ML-r²SCAN gives Ru₃ZrHfBa (space group C2/m) an absorption of a small sphere in water (400 to 700 nm) of 13.0 μm²/μm³.
ML-HSE06 with spin–orbit coupling gives the GaN/Zn₀.₉₃₇₅Cd₀.₀₆₂₅O heterojunction on a (101̄0) GaN substrate an estimated second layer's gap of 2.38 eV.
ML-r²SCAN+rVV10 predicts that BiMnK (space group P4/nmm) has a largest spin moment within a sphere of 4.32 μB.
ML-r²SCAN+rVV10 and r²SCAN gives HgGa₆Mg₄Te₅Se (space group R3m) a largest longitudinal e of 0.18 C/m².
ML-r²SCAN predicts that CaMg8Ni4 (space group I4/mmm) has a least unscreened plasma energy over polarisations of 3.98 eV.
ML-r²SCAN+rVV10 predicts that ordered Rb₂Sn₀.₅Ge₀.₅Se₃ (space group P1) has a distance to the next conduction band of 0.43 eV.
ML-r²SCAN gives IrPdB3 (space group P63/mmc) an elastic constant (C12) of 201 GPa.
ML-r²SCAN predicts that Gd₂Sr₂O₅ (space group P1̄) has a Debye temperature of 361 K.
ML-r²SCAN predicts that SnAg₂Sr (space group Fm3̄m) has a colour CIELAB (L*) of 85.3.
ML-r²SCAN with spin–orbit coupling gives Sn₃SeSCl₂ (space group P4/m) a conduction spin splitting of 0.0 meV.
ML-r²SCAN gives Ru₂Mn₃Hf (space group P4/mmm) a Young's modulus of 228 GPa.
ML-r²SCAN predicts that Pd₃V₄La₈ (space group Pm3̄m) has a permittivity at 633 nm (ε2) of 21.6.